Surrogate-model predictions

Task: estimate the ML-estimated r²SCAN+rVV10 result for orthorhombic Cu3Al(100) on a cubic LiTl(100) substrate.
Answer: ideal work of separation (W_sep) 1.65 J/m2

Task: estimate the ML-estimated r²SCAN+rVV10 result for orthorhombic Ti6Ge5(110) on a cubic ZrMo2(111) substrate.
Answer: ideal work of separation (W_sep) 4.44 J/m2